Estimates, from a fitted model

As discussed, the ML-estimated hardness of CsLuAgP3O10 is 2.0 GPa.

As discussed, the ML-estimated band gap of Cd0.84Mg0.16CO3 is 5.08 eV.